Surrogate-model predictions

InGaZnO4 [P2/m], Hf on Ga's site next to Ta on Zn's site, an ordered alloy by ML-estimated HSE06 -> binding energy (Hf(Ga)⁺¹ + Ta(Zn)⁺³ ⇌ (Hf(Ga)-Ta(Zn))⁺⁴, isolated defects minus complex) -0.65 eV
h-BN, chlorine substituting for nitrogen next to beryllium substituting for boron by ML-estimated HSE06 -> binding energy (Be(B)⁻¹ + Cl(N)⁺² ⇌ (Be(B)-Cl(N))⁺¹, isolated defects minus complex) 3.29 eV
4H-SiC [P63mc], B on Si's site next to interstitial F by ML-HSE06 -> binding energy (Fermi energy at mid-gap, isolated defects minus complex) 0.66 eV
wurtzite ZnO, sodium at an interstitial site next to sodium substituting for zinc by ML-predicted HSE06 -> binding energy (Fermi energy at the valence band edge, isolated defects minus complex) 0.74 eV
sphalerite ZnTe, zirconium substituting for zinc next to sulfur substituting for tellurium by ML-HSE06 -> binding energy (neutral pair from neutral constituents, isolated defects minus complex) 0.39 eV
anatase TiO₂, lithium at an interstitial site next to niobium substituting for titanium by estimated HSE06 -> binding energy (neutral pair from neutral constituents, isolated defects minus complex) -0.12 eV
hexagonal GeO₂, fluorine at an interstitial site next to chromium at an interstitial site by ML-HSE06 -> binding energy (Crᵢ⁺² + Fᵢ⁻¹ ⇌ (Crᵢ-Fᵢ)⁺¹, isolated defects minus complex) 2.25 eV
o-HfO₂ [Pca2₁, No. 29], lutetium substituting for hafnium next to boron substituting for hafnium by ML-HSE06 -> binding energy (neutral pair from neutral constituents, isolated defects minus complex) 1.23 eV
alpha-Al₂O₃ [R-3c, No. 167], hydrogen at an interstitial site next to indium substituting for aluminum by estimated HSE06 -> binding energy (In(Al)⁰ + Hᵢ⁻¹ ⇌ (In(Al)-Hᵢ)⁻¹, isolated defects minus complex) 0.57 eV
beta-Ga2O3 [C2/m], In on Ga's site next to interstitial Mn by ML-predicted HSE06 -> binding energy (In(Ga)⁰ + Mnᵢ⁺³ ⇌ (In(Ga)-Mnᵢ)⁺³, isolated defects minus complex) -0.09 eV
HfZrO₄ [Pc, No. 7], scandium substituting for zirconium next to phosphorus substituting for oxygen, atomically ordered alloy by ML-estimated HSE06 -> binding energy (Fermi energy at mid-gap, isolated defects minus complex) 0.1 eV
cubic Y2O3 [Ia-3], Al on Y's site next to Ba on Y's site by ML-estimated HSE06 -> binding energy (neutral pair from neutral constituents, isolated defects minus complex) 0.99 eV
cubic Sc₂O₃, copper at an interstitial site next to chlorine at an interstitial site by ML-predicted HSE06 -> binding energy (neutral pair from neutral constituents, isolated defects minus complex) 2.04 eV
B3 AlAs, silicon substituting for aluminum next to chlorine substituting for arsenic by estimated HSE06 -> binding energy (Cl(As)⁰ + Si(Al)⁺¹ + e⁻ ⇌ (Cl(As)-Si(Al))⁰, isolated defects minus complex) 0.73 eV
C [Fd-3m, No. 227], fluorine at an interstitial site next to substitutional indium by ML-estimated HSE06 -> binding energy (In(C)⁺¹ + Fᵢ⁻¹ ⇌ (In(C)-Fᵢ)⁰, isolated defects minus complex) 2.77 eV
α-quartz SiO2 [P3221], Cd on Si's site next to P on O's site by ML-estimated HSE06 -> binding energy (neutral pair from neutral constituents, isolated defects minus complex) 5.5 eV